Learned estimates of DFT results for real and hypothetical materials (not first-principles results):

Compound, Symmetry, Case, Theory, Remark, Result
C10H10N2O8, P-1, -, ML-r2SCAN meta-GGA, -, A^U 6.0
Ca2MgPtAu, P4/nmm, -, ML-r2SCAN meta-GGA, -, minimum unscreened plasma energy over polarizations 3.34 eV
BaAc2La2MgO8, I4/mmm, -, ML-HSE06 hybrid DFT, -, high-frequency polarizability α∞ 26.0 Å³ per formula unit
MgBeSn2As4, I-4, "interstitial hydrogen atom, under the most favorable growth conditions for the defect", ML-r2SCAN+rVV10 with HSE06 band edges, further charges may be stable, formation energy in the 0 charge state with the Fermi level at the valence band maximum 2.09 eV
TlCrF6, R-3, T = 300 K, ML-r2SCAN+U, -, phonon thermal diffusivity 1.34 mm²/s
U2Al3FeCu10Ag2, P3m1, -, ML-r2SCAN meta-GGA, -, R(650 nm) 64.9 %
Mn3Ti3S8, P-6m2, -, ML-r2SCAN+D4, -, largest site-resolved magnetic moment 4.2 μB
BiMnCl6, C2, -, ML-r2SCAN+U+rVV10, -, longitudinal sound velocity 2.75 km s⁻¹
MnHf4N5, I4/m, -, ML-r2SCAN meta-GGA, -, transverse wave speed cT 3.67 km s⁻¹
Ca5As4P4, C2/m, -, ML-r2SCAN meta-GGA, -, energy separation to the next conduction band 0.32 eV
TiAl(101) on GaPO4(01−12) (berlinite structure), -, -, ML-r2SCAN+rVV10, -, interfacial distance 1.25 Å
Ta5Zn9Ru6Rh3, Pm, -, ML-r2SCAN meta-GGA, -, ε2 at 0.5 eV excluding the intraband (Drude) term 43.6
Y2Ni4Ag3, Cmce, -, ML-r2SCAN meta-GGA, -, spectral width of the hyperbolic regime 0.000 eV
LiNaLaTaO5, P4/nmm, -, ML-r2SCAN meta-GGA, -, vibrational energy at 0 K 61.8 meV per atom
PtSb2Se, C2/m, -, ML-r2SCAN meta-GGA, -, bandgap calculated with spin–orbit coupling (SOC) 0.00 eV
K4LaAgO7, Pmna, -, ML-r2SCAN shifted to the HSE06 gap, -, predicted E_onset − Eg 0.139 eV